At the ML-r2SCAN+rVV10 level, V(110) on KCl(001) (rock salt structure) (remark: this method failed a lab check) shows a work of adhesion (limited to the metal's work of cohesion) of 0.50 J m-2.

At the ML-r2SCAN+rVV10 level, ZrSi(210) (FeB structure) covered by Ni(111) (remark: this method failed a lab check) shows a work of adhesion (limited to the metal's work of cohesion) of 3.79 J m-2.

According to ML-r2SCAN+rVV10, Ti2N(101) (anti-rutile structure) covered by K(110) (remark: this method failed a lab check) has a work of adhesion (limited to the metal's work of cohesion) of 0.262 J m-2.

At the ML-r2SCAN+rVV10 level, SrMoO4(112) (scheelite structure) covered by Ni(111) (remark: this method failed a lab check) shows a work of adhesion (limited to the metal's work of cohesion) of 0.93 J m-2.